A fitted model's guesses:

crystal, space group, case, theory, remark, result
BaSbSe3, "P2_1/c, #14", selenium vacancy, ML-r2SCAN+rVV10 with HSE06 band edges, further charges may be stable, trap level Et − Ev (+/0) 0.22 eV
(102) Mn5Al14Co7Si9Ge surface, "P4, #75", -, ML-DFT (r2SCAN), -, surface formation energy 1.77 J/m^2
La, "Fm-3m, #225", dilute limit of As doping, ML-DFT (r2SCAN), -, solution enthalpy referenced to the pure solute element -2.38 eV
Sn2PoO6, "C2, #5", -, ML-hybrid DFT (HSE06), -, electronic part of the relative permittivity (εel) 4.75
junction between PbSn0.75Zr0.25O3 and YScO3 on a (001) Na0.5Ag0.5SbO3 substrate, -, -, an ML model of a dielectric-dependent hybrid+SOC, this method failed a lab check, CBM of YScO3 relative to PbZr0.25Sn0.75O3 2.93 eV
Lu2IrIn, Fm-3m, -, ML-r2SCAN+rVV10, -, elastic shear modulus 35.1 GPa
MgFe7Co39Ir2, P4/mmm, -, ML-DFT (r2SCAN), -, formation enthalpy -0.01 eV per atom
zirconium nickel indium antimonide Zr2Ni2InSb, "I-42d, #122", -, ML-DFT (r2SCAN), -, electronic part of the relative permittivity (εel) 20.8
C20H19ClN2O, P1, -, ML-hybrid DFT (HSE06), -, electronic part of the relative permittivity (εel) 2.85
junction between Al0.0625Ga0.9375As0.3125P0.6875 and Al0.375Ga0.625As0.75P0.25 on a (001) AlAs0.875Sb0.125 substrate, -, -, ML-HSE06+SOC, this method failed a lab check, CBM of Al0.375Ga0.625As0.75P0.25 relative to Al0.0625Ga0.9375As0.3125P0.6875 0.17 eV
indium selenide InSe, "P6_3/mmc, #194", sodium interstitial, "an ML model of the study of a defect (r2SCAN+rVV10, against HSE06's band edges)", further charges may be stable, "formation energy of the defect with the Fermi level at mid-gap, under growth conditions that favour it 0.14 eV"
CaLaCu intermetallic, "I4mm, #107", -, ML-r2SCAN+rVV10, -, elastic shear modulus 18.2 GPa